Rough figures, taken from calculations and perturbed at random

| compound | symmetry | system | method | remark | result |
|---|---|---|---|---|---|
| hexagonal GaN | - | magnesium on the gallium site paired with a beryllium atom at an interstitial site | approximate HSE06 | - | binding energy (positive if they attract) (Fermi level at mid-gap) 1.41 eV |
| monoclinic HfO2 | P21/c | substitutional In on the Hf site immediately neighbouring Ta substituting for Hf | approximate HSE06 | - | reaction energy gain for In_Hf(-1) + Ta_Hf(+1) → In_Hf–Ta_Hf(0) 0.13 eV |
| monoclinic ZrO2 | - | N on O's site next to Ta on Zr's site | approximate HSE06 | - | E_B (neutral) 3.76 eV |
| h-BN | P63/mmc | N-on-B substitution adjacent to the C-on-B substitution | approximate HSE06 | - | binding energy at E_F = mid-gap -0.05 eV |
| zinc-blende AlAs | - | nearest-neighbor pair of a H_i interstitial and a vacancy on the Al site | approximate HSE06 | v_Al–H_i can rearrange into a lower defect; v_Al can rearrange into a lower defect | binding energy of the +1 complex 1.12 eV |
| beta-Ga2O3 | - | complex of F occupying one O site and the Mg_Ga substitutional defect at nearest-neighbour separation | approximate HSE06 | - | complex binding energy, F_O(+1) + Mg_Ga(0) → F_O–Mg_Ga(+1) 0.34 eV |
| 4H-SiC | - | extra C atom between lattice sites immediately neighbouring one Sc atom in place of a host Si atom | approximate HSE06 | - | energy lowering upon pairing, Sc_Si(-1) + C_i(-1) → Sc_Si–C_i(-2) 0.38 eV |
| diamond-cubic Ge | - | B-on-Ge substitution directly beside the Ge monovacancy | approximate HSE06 | - | transition level above valence band (0/-1) 0.17 eV |
| α-Al2O3 | - | substitutional Ti on the Al site as a nearest neighbour of La substituting for Al | approximate HSE06 | - | 0/-1 charge-state transition energy above the VBM 5.81 eV |
| Hf0.5Zr0.5O2 in hafnia's polar orthorhombic form, with Hf and Zr in alternate (001) planes | - | nearest-neighbor pair of the O vacancy and Y replacing a Zr atom | approximate HSE06 | - | binding energy evaluated at the conduction band's bottom -0.43 eV |
| silicon | - | antimony atom occupying a silicon site paired with a vacant silicon site | approximate HSE06 | the host may rearrange around v_Si(-2) | stabilization energy of the pair in Sb_Si(+1) + v_Si(-2) → Sb_Si–v_Si(-1) 1.71 eV |
| rutile GeO2 | - | N in place of one O atom beside Ga substituting for Ge | approximate HSE06 | - | defect-pair binding energy for Ga_Ge(-1) + N_O(0) → Ga_Ge–N_O(-1) -0.64 eV |
| Y2O3 | - | diffusing Si interstitials [+4], bixbyite | approximate r2SCAN | - | migration energy (in all three dimensions) 2.87 eV |
| 2H-WSe2 | P63/mmc | Mo on W's site next to a vacancy of W | approximate HSE06 | at or just beyond a band edge in HSE06 | +1/0 charge-state transition energy above the VBM 0.46 eV |
| La2O3 | P-3m1 | Ru_i carrying total charge +1, hexagonal, unpaired electrons: 1 | approximate r2SCAN | - | long-range migration barrier (within the (0 0 1) plane) 1.67 eV |
| HfSiO4 | I41/amd | interstitial He diffusion, zircon-type, charge 0 | approximate r2SCAN | - | energy barrier for diffusion (excluding formation) (along [0 0 1]) 0.49 eV |
| InGaAs2 | - | +2 state of Mn interstitial, ordered zinc-blende, unpaired electrons: 5 | approximate r2SCAN | - | hopping barrier for long-range diffusion (within the (0 0 1) plane) 0.48 eV |
| ZnO | - | Zr_int in charge state +4, wurtzite | approximate r2SCAN | In r2SCAN another form that isn't compact lies up to 0.4 eV below the one that the barrier counts from | diffusion barrier (within the (0 0 1) plane) 1.45 eV |
| Si2N2O | Cmc21 | migration of interstitial silver, orthorhombic, charge 0, unpaired electrons: 1 | approximate HSE06 | - | migration barrier (along [0 0 1]) 0.68 eV |
| wurtzite AlN | - | vacancy on the aluminum site paired with a V_N vacancy | approximate HSE06 | v_Al can rearrange into a lower defect | energy lowering upon pairing, v_Al(0) + v_N(+1) → v_Al–v_N(+1) 2.14 eV |
| β-Si3N4 | P63/m | single O interstitial in the first coordination shell of the V_Si defect | approximate HSE06 | v_Si–O_i(-1) can rearrange into a lower defect; v_Si–O_i can rearrange into a lower defect; v_Si can rearrange into a lower defect | fixed-charge binding energy (q = -1) 2.42 eV |
| α-quartz SiO2 | - | complex of Hf substituting for Si and Al on the Si sublattice at nearest-neighbour separation | approximate HSE06 | - | defect-pair binding energy for Al_Si(-1) + Hf_Si(0) → Al_Si–Hf_Si(-1) 0.11 eV |